compound  theory  remark  result
amorphous Ta0.7Ga0.3O2.2 on monolayer WSe2  ML-r2SCAN with hybrid band edges  a learned potential made the glass; this method failed a lab check  CBO (Ta0.7Ga0.3O2.2 relative to WSe2) 0.48 eV
amorphous Nd0.8Mg0.2O1.4–InGaSb2 interface  ML-r2SCAN with hybrid band edges  a learned potential made the glass; this method failed a lab check; 4f levels left out  CBO (Nd0.8Mg0.2O1.4 relative to InGaSb2) 2.69 eV
amorphous Al0.7Ga0.3O1.09N0.27–1L WSe2 interface  ML-r2SCAN with hybrid band edges  a learned potential made the glass; this method failed a lab check  CBO (Al0.7Ga0.3O1.09N0.27 relative to WSe2) 0.51 eV
amorphous Hf0.7Y0.3O1.85 on 4H-SiC  ML-r2SCAN with hybrid band edges  a learned potential made the glass; this method failed a lab check  CBO (Hf0.7Y0.3O1.85 relative to 4H-SiC) 0.68 eV
amorphous Y0.8Si0.2O1.16N0.29 on 3C-SiC  ML-r2SCAN with hybrid band edges  a learned potential made the glass; this method failed a lab check  CBO (Y0.8Si0.2O1.16N0.29 relative to 3C-SiC) 2.46 eV
amorphous Sm0.6Al0.4O1.5–1L MoS2 interface  ML-r2SCAN with hybrid band edges  a learned potential made the glass; this method failed a lab check; 4f levels left out  CBO (Sm0.6Al0.4O1.5 relative to MoS2) 3.26 eV
amorphous Y0.6B0.4O1.29N0.14 on GaN  ML-r2SCAN with hybrid band edges  a learned potential made the glass; this method failed a lab check  CBO (Y0.6B0.4O1.29N0.14 relative to GaN) 2.23 eV
amorphous Ta0.7Ge0.3O2.05–GaN interface  ML-r2SCAN with hybrid band edges  a learned potential made the glass; this method failed a lab check  CBO (Ta0.7Ge0.3O2.05 relative to GaN) 1.43 eV
amorphous Hf0.9Ho0.1O1.95–3C-SiC interface  ML-r2SCAN with hybrid band edges  a learned potential made the glass; this method failed a lab check; 4f levels left out  CBO (Hf0.9Ho0.1O1.95 relative to 3C-SiC) 2.50 eV
amorphous Nb0.9Y0.1O2.4–GaN interface  ML-r2SCAN with hybrid band edges  a learned potential made the glass; this method failed a lab check  CBO (Nb0.9Y0.1O2.4 relative to GaN) 0.85 eV
amorphous TixGe1−xO2 (x = 0.8)–1L WSe2 interface  ML-r2SCAN with hybrid band edges  a learned potential made the glass; this method failed a lab check  CBO (Ti0.8Ge0.2O2 relative to WSe2) -0.15 eV
amorphous Mg0.8Si0.2O1.2–1L WS2 interface  ML-r2SCAN with hybrid band edges  a learned potential made the glass; this method failed a lab check  CBO (Mg0.8Si0.2O1.2 relative to WS2) 2.81 eV